{"compound": "orthorhombic TiSnO4 (titanium tin oxide)", "space_group": "Pbca", "method": "ML-r2SCAN+rVV10", "effective hole mass [m0]": 2.42}
{"compound": "monoclinic MgMn3O4 (magnesium manganese oxide)", "space_group": "P21/c", "method": "ML-r2SCAN+U", "effective hole mass [m0]": 2.97}
{"compound": "triclinic RbGa3F8 (rubidium gallium fluoride)", "space_group": "P-1", "method": "ML-r2SCAN+rVV10", "effective hole mass [m0]": 3.9}
{"compound": "monoclinic Ag2CoRb6GeS8", "space_group": "Cm", "method": "ML-r2SCAN+rVV10", "effective hole mass [m0]": 4.7}
{"compound": "orthorhombic ordered Sn0.5Si0.5OF2", "space_group": "Cmme", "method": "ML-r2SCAN+rVV10", "effective hole mass [m0]": 3.3}
{"compound": "orthorhombic Pt10Y4S13O13", "space_group": "P212121", "method": "ML-r2SCAN+rVV10", "effective hole mass [m0]": 2.72}
{"compound": "ZnSnP14", "space_group": "Pnma", "method": "ML-r2SCAN", "effective hole mass [m0]": 1.33}
{"compound": "monoclinic TbCsP4O12", "space_group": "P21", "method": "ML-r2SCAN", "effective hole mass [m0]": 16.7}
{"compound": "triclinic Cu4Cr3CaGe2O16", "space_group": "P-1", "method": "ML-r2SCAN", "effective hole mass [m0]": 5.6}
{"compound": "C26H16P8O4", "space_group": "P-1", "method": "ML-r2SCAN+rVV10", "effective hole mass [m0]": 5.7}
{"compound": "monoclinic ordered Ba1.2Sr0.8Si3O2", "space_group": "P2", "method": "ML-r2SCAN+rVV10", "effective hole mass [m0]": 0.74}
{"compound": "LiPaO3", "space_group": "Pnma", "method": "ML-r2SCAN, averaged at 300 K, over all directions", "average effective mass of holes [m0]": 1.59}
{"compound": "monoclinic Ba3Si8P14", "space_group": "P21/c", "method": "ML-r2SCAN", "effective hole mass [m0]": 1.00}
{"compound": "cubic Rb2ZnCoF6 (rubidium zinc cobalt fluoride)", "space_group": "Fm-3m", "method": "ML-r2SCAN+U", "effective hole mass [m0]": 12.6}
{"compound": "monoclinic MgCo2P2O8", "space_group": "P21/c", "method": "ML-r2SCAN+U", "effective hole mass [m0]": 17.1}
{"compound": "triclinic C18H30N4S2", "space_group": "P-1", "method": "ML-r2SCAN+rVV10", "effective hole mass [m0]": 7.7}
{"compound": "triclinic C10H12Cl2N4O2Zn", "space_group": "P-1", "method": "ML-r2SCAN+rVV10", "effective hole mass [m0]": 8.1}
{"compound": "monoclinic Na2Ni3P4O14", "space_group": "P21/c", "method": "ML-r2SCAN+U", "effective hole mass [m0]": 11.3}
{"compound": "ScAlN2", "space_group": "Pmc21", "method": "ML-r2SCAN", "effective hole mass [m0]": 1.54}
{"compound": "monoclinic ScInS2 (scandium indium sulfide)", "space_group": "C2/m", "method": "ML-r2SCAN+rVV10", "effective hole mass [m0]": 0.36}
{"compound": "SrRe2S5", "space_group": "Pbcn", "method": "ML-r2SCAN", "effective hole mass [m0]": 1.02}
{"compound": "monoclinic Tl5PaSe5 (thallium protactinium selenide)", "space_group": "C2/m", "method": "ML-r2SCAN+rVV10", "effective hole mass [m0]": 1.00}
{"compound": "orthorhombic GaSc3Si4Te6S10", "space_group": "Imm2", "method": "ML-r2SCAN+rVV10", "effective hole mass [m0]": 1.09}
{"compound": "monoclinic K2SeHBr", "space_group": "P21/m", "method": "ML-r2SCAN+rVV10", "effective hole mass [m0]": 2.73}
{"compound": "rhombohedral Rb2MgMnCl6 (rubidium magnesium manganese chloride)", "space_group": "R-3m", "method": "ML-r2SCAN+U+rVV10", "effective hole mass [m0]": 4.6}
{"compound": "orthorhombic Ca2NaIO6", "space_group": "Cmm2", "method": "ML-r2SCAN, averaged at 300 K, over all directions", "average effective mass of holes [m0]": 6.4}
{"compound": "triclinic ordered Sr0.5Ca0.5Ti2TeO8", "space_group": "P1", "method": "ML-r2SCAN+U", "effective hole mass [m0]": 5.9}
{"compound": "tetragonal SnGaAlMg2S6", "space_group": "P4/mmm", "method": "ML-r2SCAN+rVV10", "effective hole mass [m0]": 0.52}
{"compound": "rhombohedral TiC2O6", "space_group": "R-3", "method": "ML-r2SCAN", "effective hole mass [m0]": 3.6}
{"compound": "monoclinic ordered Ca4PSe2I0.5Br0.5", "space_group": "P2/m", "method": "ML-r2SCAN", "effective hole mass [m0]": 1.11}
{"compound": "B8H7NS", "space_group": "P21", "method": "ML-r2SCAN+rVV10", "effective hole mass [m0]": 6.8}
{"compound": "monoclinic RbDyMo2O8 (rubidium dysprosium molybdenum oxide)", "space_group": "P2/c", "method": "ML-r2SCAN", "effective hole mass [m0]": 4.1}